Surrogate-model predictions

Pt (100) on Co2Al9 (001); ML-r2SCAN+rVV10; work of interfacial separation 5.54 J/m^2
LaB6 (111) on SrMg (100); ML-r2SCAN+rVV10; work of interfacial separation 1.4 J/m^2
Pm-3m Sr3SnO(110) on R-3c AlF3(01-12); ML-r2SCAN+rVV10 (remark: this method failed a lab check: work of separation); work of interfacial separation 0.61 J/m^2
P63/mmc Be(0001) on Pnma Ca2Si(100); ML-r2SCAN+rVV10 (remark: this method failed a lab check: work of separation); work of interfacial separation 1.28 J/m^2
Nd2S3 (101) on PbF2 (110); ML-r2SCAN+rVV10; work of interfacial separation 0.85 J/m^2
CoPt (101) on CaMg2N2 (0001); ML-r2SCAN+rVV10 (remark: this method failed a lab check: work of separation); work of interfacial separation 1.59 J/m^2
ThO2 (111) on As2SO6 (001); ML-r2SCAN+rVV10; work of interfacial separation 0.54 J/m^2
hexagonal La (0001) on hexagonal Si3N4 (0001); ML-r2SCAN+rVV10 (remark: this method failed a lab check: work of separation); work of interfacial separation 3.49 J/m^2